Neural-network predictions for possibly hypothetical materials (not first-principles results):

When amorphous Al63Ga11B26 (at.%) is calculated with ML-r2SCAN (remark: a learned potential made the glass), the mass density ρ_m is 3.7 g/cm3.

When AgInSe4Sn (space group I-4, #82) is calculated with ML-r²SCAN+rVV10, the bulk modulus B_0 is 31 GPa.

We ran ML-r²SCAN+rVV10 with HSE06 band edges on substitutional F on the Se site in tungsten sulfoselenide (space group P-6m2, #187) (in the growth environment that most promotes this defect) (remark: further charges may be stable) and found that its formation energy with the Fermi level at midgap is 1.3 eV.

When the Ti3SiC2/GaN (10-10) interface is calculated with ML-r2SCAN, the interface energy per unit area is -0.8 J/m².

We ran ML-r2SCAN on the (20-1) surface of HgGa2Se3 (space group C2/m) and found that its ionization energy is 5.7 eV.

When the Dy/CdS (0001) interface is calculated with ML-r2SCAN, the interface energy per unit area is -4.3 J/m².

We ran ML-r2SCAN on Sr2Pd6CuSi (space group C2/m) and found that its bare plasma frequency ω_pl is 3.5 eV.

When Ba2H6Rh (space group Fm-3m, #225) is calculated with ML-r2SCAN, the shear modulus is 18 GPa.

When the Cl_O + O_Cl antisite pair in Bi7Cl11O5 (space group C2, #5) (charge: 0) is calculated with ML-r2SCAN, the swap energy ΔE_swap for two nearby atoms is 2.2 eV.

When amorphous Si7B71N22 (at.%, ρ = 2.803 g/cm³) is calculated with ML-r²SCAN+rVV10 (remark: a learned potential made the glass), the Young's modulus E is 397 GPa.

When amorphous Fe55Co22Zr15B8 (at.%) is calculated with ML-r2SCAN (remark: a learned potential made the glass), the mass density ρ_m is 7.6 g/cm3.

When PbS (111) [Fm-3m]/HfGeO4 (001) [I4_1/a], lattice match 2 is calculated with ML-r²SCAN+rVV10 (remark: this method failed a lab check), the work of separation W_sep is 0.2 J/m².